Estimated by a model fitted to DFT

Interstitial Be next to interstitial vanadium (V, which isn't a vacancy) in HfO2 (space group Pca21) was studied in ML-estimated HSE06 hybrid DFT (remark: shallow levels aren't counted), where its (+3/+2) level relative to the valence band maximum equals 3.85 eV.

The Se-on-O substitution adjacent to N substituting for O in theta-Al2O3 was studied in surrogate HSE06 (remark: shallow levels aren't counted), where its ε(+1/0) above the valence band maximum equals 2.65 eV.